Machine-learning estimates, not calculations

{"formula": "quartz (SiO2)", "sg": "P3221", "case": "B-on-Si substitution paired with the Se-on-O substitution at nearest-neighbour distance", "xc": "ML-HSE06", "remark": "shallow levels aren't counted", "E(+3/+1) − E_VBM [eV]": 0.55}
{"formula": "zinc-blende GaAs", "case": "Fe on the Ga site next to K in place of one Ga atom", "xc": "ML-estimated HSE06", "binding energy (attraction positive) for Fe_Ga(-1) + K_Ga(-2) → Fe_Ga–K_Ga(-3) [eV]": -0.48}
{"formula": "SiC", "sg": "P63mc", "case": "Fe migration by the vacancy mechanism, 4H, on C's site, paired with a vacancy of C, charge +2", "xc": "ML-predicted HSE06", "migration barrier [eV]": 5.32}
{"formula": "wurtzite GaN", "sg": "P63mc", "case": "nearest-neighbour configuration of Br occupying one N site and the F-on-N substitution", "xc": "ML-estimated HSE06", "charge-neutral pair binding energy [eV]": 0.9}
{"formula": "β-Ga2O3", "case": "Be on the Ga site paired with Cd replacing a Ga atom", "xc": "ML-estimated HSE06", "energy lowering upon pairing, Be_Ga(0) + Cd_Ga(+1) → Be_Ga–Cd_Ga(+1) [eV]": 0.78}
{"formula": "wurtzite ZnO", "case": "complex of chlorine replacing an oxygen atom and silicon substituting for oxygen", "xc": "estimated HSE06", "remark": "shallow levels aren't counted", "distance of the +5/+3 level below the conduction band [eV]": 2.46}
{"formula": "bixbyite In2O3", "case": "nearest-neighbor pair of Na in place of one In atom and a C atom occupying an In site", "xc": "ML-HSE06", "binding energy (positive if they attract) (Fermi level at mid-gap) [eV]": 1.47}
{"formula": "HfO2", "sg": "Pca21", "case": "interstitial N atom with charge +1, polar orthorhombic", "xc": "estimated r2SCAN", "long-range migration barrier [eV]": 1.23}